Properties predicted by machine learning for materials that may not exist (not calculations):

| crystal | functional | remark | n-type barrier height [eV] |
|---|---|---|---|
| La2Sn5 on SiGe(110) | ML-r2SCAN with HSE06 band edges | this method failed a lab check | 0.8 |
| ScB12 on GaN(000-1) | ML-r2SCAN with HSE06 band edges | this method failed a lab check | 0.0 |
| Zr3Au on ZnTe(110) | ML-r2SCAN with HSE06 band edges | this method failed a lab check | 0.8 |
| Fe3Si on Si(001), with interfacial Sn | ML-r2SCAN with HSE06 band edges | this method failed a lab check | 0.5 |